Estimates, from a fitted model

Each compound, then its ML-estimated highest phonon frequency [cm⁻¹]
Pd₃O₄ 601
Na₂Dy₂Cr₄B₂O₁₉ 1172
NiGeTe 252
IrAg(PSb3)2 304
TaSiSb 383
MnTl₄I₆ 127
RbNa₂SiSnF₉ 703
In₃Co₂P₅ 382
CeMoS₂O₁₀ 1326
Yb₃HgN 264
KPd₀.₁Ag₀.₉Si₂ 567
Na₃Te₂Br₃O₁₃ 793
K₃H₇Ru 1719
K2Si0.8Ni0.2F6 758
ZnPd5Se 225
GdH₁₈Cl₃O₉ 3299
AgSn₂Br₅ 165
GaP₀.₈Sb₀.₂ (F-43m, cubic) 369
cesium hexafluoroiodate(V) 567
MgO₃Rb₃ 585
KNb(GeO₃)₃ 988
Sr₂GeP₂ 335
Ca₄Ni₂PtW₂O₁₄ 832
Cs₇VRe₃Br₁₅ 271